ML-DFT-r2SCAN gives a (10$\bar{1}$0)-oriented surface of Y$_4$GeN$_3$ (P6$_3$/mmc, No. 194) a work function of 2.43 eV. ML-r2SCAN+rVV10 predicts that amorphous As$_{0.54}$Te$_{0.28}$Se$_{0.18}$ (remark: a learned potential made the glass) has a formation energy E$_f$ of 0.08 eV/atom. ML-DFT-r2SCAN predicts that LuNbO$_4$ (C2/m, No. 12) has a shear modulus μ of 45.1 GPa. ML-r2SCAN with hybrid band edges predicts that amorphous Si0.9Ho0.1O1.95 on 4H-SiC (remark: a learned potential made the glass; this method failed a lab check; 4f levels left out) has an electron barrier height of 2.66 eV. ML-DFT-r2SCAN predicts that La$_4$Nd$_2$Y$_3$V$_3$O$_{21}$ (Cmcm, No. 63) has a heat of formation of -3.52 eV/atom. an ML model of the study of a defect (r2SCAN, against HSE06's band edges, with one trapped carrier's self-interaction removed) gives Se on P's site in ZnAlPS (R3m) (remark: further charges may be stable) a defect formation energy (DFE) with E$_F$ at the center of the band gap, under defect-favoring growth conditions of 0.10 eV. ML-DFT-r2SCAN predicts that Al$_9$Co$_8$Ge$_3$Ru$_4$ (Im$\bar{3}$m, No. 229) has a plasma frequency of 3.16 eV. ML-DFT-r2SCAN gives a (20$\bar{2}$1)-oriented surface of Sr$_2$NiAgN (P$\bar{6}$m2, No. 187) a specific surface energy of 0.75 J m⁻². ML-DFT-PBEsol predicts that a (110)-oriented surface of Pd$_{15}$Cu$_4$Au (Pm$\bar{3}$m, No. 221) has a work function of 5.02 eV. ML-DFT-r2SCAN gives a (001)-oriented surface of Ga$_2$Sn$_2$Sb (I4mm, No. 107) a work function of 4.43 eV. ML-r2SCAN with HSE06 band edges gives interstitial F in SrSnF6 (R-3) (remark: further charges may be stable) a (0/-) thermodynamic transition level above the valence band edge of 2.99 eV. ML-r2SCAN+U+rVV10 gives NiTcSb$_2$O$_6$ (C2/c, No. 15) a shear modulus μ of 48.7 GPa. ML-DFT-r2SCAN gives a (010)-oriented surface of BiThO$_4$ (P$\bar{1}$, No. 2) (from the bulk band edges) a VBM depth below vacuum of 5.47 eV. ML-DFT-r2SCAN predicts that MgZn$_3$Ge$_2$ (Pnma, No. 62) has a bulk resistivity at room temperature of 49 μΩ cm. ML-DFT-r2SCAN predicts that the (010) face of Al1 P3 Sn1 (P-1) has a VBM depth below vacuum of 4.88 eV. ML-DFT-r2SCAN gives RhRu$_3$O$_8$ (R$\bar{3}$, No. 148) a shear modulus μ of 119 GPa. ML-r2SCAN+rVV10 predicts that single-layer MoSSe (Se side down)/IrTe$_2$ has an unrelaxed separation energy per unit area of 0.32 J m⁻². ML-DFT-r2SCAN predicts that ZrTaNbCo$_6$Ge$_7$W$_3$ (Pmmm, No. 47) has a shear modulus μ of 120 GPa. ML-DFT-r2SCAN gives a (110)-oriented surface of Rh$_2$GeGa (I4/mmm, No. 139) a work function of 4.64 eV. ML-G0W0 with spin-orbit coupling predicts that Cs$_3$Sm$_2$InGaAg$_3$Te$_9$ (Cmcm, No. 63) (remark: 4f levels left out) has an estimated energy band gap of 1.47 eV. ML-r2SCAN with HSE06's shift predicts that amorphous Zn$_{0.57}$Ti$_{0.26}$W$_{0.17}$O$_{1.6}$ (remark: a learned potential made the glass; this method failed a lab check) has an estimated optical gap E$_{opt}$ from Tauc extrapolation of 3.97 eV. ML-r2SCAN+D4 predicts that Gd$_2$I$_2$Br (C2/m, No. 12) has a heat of formation of -1.46 eV/atom. ML-r2SCAN+rVV10 gives bilayer CoZr$_2$ (remark: this method failed a lab check) an interfacial work of separation of 0.392 J m⁻². ML-DFT-r2SCAN gives a (110)-oriented surface of Zr$_6$Tc$_5$Au (Immm, No. 71) a specific surface energy of 2.30 J m⁻². ML-r2SCAN+rVV10 predicts that MgCdAt4 (P2/m) (temperature: 300) has an isotropic average of the lattice thermal conductivity tensor at 300 K without isotopic disorder (phonon Boltzmann equation, r2SCAN meta-GGA) of 0.81 W/m-K. ML-r2SCAN+rVV10 predicts that Pr$_4$RuPt (F$\bar{4}$3m, No. 216) has a B$_0$ of 67 GPa. ML-DFT-PBEsol gives ScTe (P$\bar{6}$m2, No. 187) an estimated energy band gap of 0.00 eV. an ML model of a learned potential predicts that amorphous Si$_{0.52}$La$_{0.3}$Al$_{0.18}$O$_{1.76}$ has a density (d) of 3.70 g/cm3. ML-r2SCAN+rVV10 predicts that amorphous Ga$_{0.2}$Ge$_{0.34}$Se$_{0.46}$ (remark: a learned potential made the glass) has a mass per unit volume of 4.89 g/cm3. ML-DFT-r2SCAN predicts that MoPt$_9$Al$_2$ (P4/mmm, No. 123) has an estimated energy band gap of 0.00 eV. ML-r2SCAN+rVV10 predicts that a tetragonal Sr$_4$As$_2$O(101)/cubic PbSe(100) stack (remark: this method failed a lab check) has a separation work of 0.86 J m⁻². ML-DFT-HSE06 gives Cd$_{30}$SnSe$_{24}$S$_8$ (P$\bar{4}$3m, No. 215) an estimated energy band gap of 1.41 eV.